Surrogate-model predictions

GaN (space group P63mc), mobile interstitial W with charge 0, wurtzite
functional: surrogate r2SCAN
diffusion barrier: 1.58 eV

CdTe (space group F-43m), -1 state of vacancy-assisted B on Cd sites (with V_Cd), zinc-blende
functional: ML-HSE06
migration energy: 2.17 eV

rhombohedral LaAlO3, complex of interstitial N and the Si_La substitutional defect at nearest-neighbour separation
functional: ML-estimated HSE06
remark: shallow levels aren't counted
energy of the +6/+4 transition below the conduction band bottom: 5.32 eV

ZnSe (space group F-43m), F hopping via vacancies, zinc-blende, on Se's site, paired with a vacancy of Se, charge +1
functional: surrogate r2SCAN
long-range migration barrier: 2.08 eV

SiC (space group P63mc), zinc hopping via vacancies, 4H, on Si's site, paired with a vacancy of Si, charge -4
functional: estimated HSE06
migration barrier: 3.51 eV

c-Si, interstitial Na beside a Li interstitial
functional: ML-HSE06
binding energy evaluated at the valence band's top: -0.33 eV

wurtzite AlN, C interstitial [+4]
functional: surrogate HSE06
migration barrier: 2.1 eV

zinc-blende AlAs, missing As atom beside Ga replacing an Al atom
functional: ML-HSE06
binding energy for Ga_Al(0) + v_As(0) → Ga_Al–v_As(0): 0.55 eV

Al, Ca_Al–V_Al complex, fcc
functional: surrogate r2SCAN
energy barrier for diffusion (excluding formation): 1.18 eV

rock-salt MgO, magnesium vacancy next to an oxygen vacancy
functional: ML-HSE06
remark: shallow levels aren't counted
transition level above valence band (0/-1): 3.79 eV

polar orthorhombic HfO2, Lu_Hf-Hf_i complex
functional: surrogate HSE06
binding energy with the Fermi level at mid-gap: 1.09 eV

TaC, diffusing F interstitials, rock-salt
functional: surrogate r2SCAN
migration barrier: 2.82 eV

CuAu-I ordered InGaAs2 (space group P-4m2), interstitial Mn as a nearest neighbour of one Sn atom in place of a host Ga atom, an ordered alloy
functional: ML-HSE06
remark: shallow levels aren't counted
transition level for +1/0 relative to the VBM: 0.62 eV

BN, +1 state of diffusing Cd interstitials, zinc-blende
functional: surrogate r2SCAN
migration barrier: 1.25 eV

germanium, F_i-Ni_i complex
functional: ML-HSE06
remark: shallow levels aren't counted
transition level for +1/-1 relative to the VBM: 0.11 eV

cubic Y2O3 (space group Ia-3), substitutional Zr on the Y site directly beside I substituting for O
functional: surrogate HSE06
remark: shallow levels aren't counted
+2/0 transition level relative to the CBM (downward): 1.26 eV